A fitted model's guesses for materials that may not exist (not simulated directly):

At the ML-r2SCAN level, hexagonal zinc magnesium vanadium nitride ZnMg₂V₂N₃ in P6₃/mmc, hexagonal shows a density of 4.9 g/cm³.